ML estimates for real and hypothetical materials (not calculations):

Formula; Space group; Case; Theory; Remark; Result
amorphous Si86Al14 oxynitride with 35% N; -; -; an ML model of a learned potential; -; mass density ρ_m 2.62 g/cm³
a-Si-Ti-O-N (cation ratio Si:Ti = 94:6, N/(N+O) = 0.23); -; -; ML-HSE06; a learned potential made the glass; estimated bandgap with tail states 3.46 eV
AcCuGe6BPt2; C2/m, #12; -; ML-r2SCAN; -; estimated band-gap energy 0.00 eV
Ga2Pb7O6; C2/m, #12; -; ML-r2SCAN; without LO-TO splitting; maximum zone-center phonon frequency (no LO-TO splitting) 619 cm^-1
Hf3Mo2N6; Cmmm, #65; -; ML-r2SCAN; -; bulk modulus B 252 GPa
Ta; Im-3m; dilute Sr solute; ML-r2SCAN; -; solution energy relative to the elemental solute 4.22 eV
CMg2CoN; P4/mmm, #123; -; ML-r2SCAN; -; bare plasma frequency ω_pl 3.36 eV
GaRh2V3O12; P-1, #2; -; ML-r2SCAN+U; -; formation energy from the elements -1.91 eV atom⁻¹
C26H18N8Te6; P-1, #2; -; ML-r2SCAN+rVV10; -; formation energy from the elements 0.13 eV atom⁻¹
lanthanum copper oxyselenide (LaCuOSe); P4/nmm, #129; substitutional Zr on the La site; ML-r2SCAN with HSE06 band edges; further charges may be stable; (0/-) CTL above the VBM 1.87 eV
ZnFeCuAgF9; C2/m; -; ML-r2SCAN+U and HSE06; -; clamped-ion dielectric permittivity ε(∞) 2.97
a-Zr-Ge-Zn-O-N (cation ratio Zr:Ge:Zn = 63:22:15, N/(N+O) = 0.28); -; -; ML-r2SCAN+rVV10; a learned potential made the glass; formation energy E_f -2.48 eV atom⁻¹
Sm4Si3Te6Se6; Imma, #74; -; ML-r2SCAN; without LO-TO splitting; maximum zone-center phonon frequency (no LO-TO splitting) 447 cm^-1
NaMgP; P-62m, #189; -; ML-r2SCAN0; -; clamped-ion dielectric permittivity ε(∞) 5.92
Na2Be4InGaTe8; Imm2, #44; -; ML-r2SCAN; -; bulk modulus B 38.1 GPa
ScFeRuP2; I-4m2, #119; -; ML-r2SCAN; -; estimated band-gap energy 0.00 eV
a-LaHfZrNbOx (La:Hf:Zr:Nb = 35:32:22:11); -; -; ML-r2SCAN+rVV10; a learned potential made the glass; formation energy E_f -3.65 eV atom⁻¹
KNaSeO4; I-4, #82; (110)-oriented surface; ML-r2SCAN; -; ionization potential (IP) 6.84 eV
BaSrZrSnO6; P4/nmm, #129; -; ML-r2SCAN+rVV10; -; formation energy from the elements -3.12 eV atom⁻¹
MoNiAs2; P6_3/mmc, #194; -; ML-r2SCAN; -; electrical resistivity at 300 K 30.9 μΩ cm
lithium caesium sulphate (CsLiSO4); P2_1/c, #14; -; ML-HSE06; -; clamped-ion dielectric permittivity ε(∞) 2.26
film of Cu(110) [Fm-3m] on Cu3TaS4(110) [P-43m]; -; -; ML-r2SCAN+rVV10; this method failed a lab check; work of separation W_sep 1.47 J/m^2
Ca5Ga2Si2H2O11; P2_1/c, #14; -; ML-r2SCAN; -; bulk modulus B 91 GPa
HfN(100) contact to ML TiS3; -; -; ML-r2SCAN+rVV10 with HSE06 band edges; this method failed a lab check; electron Schottky barrier 0.07 eV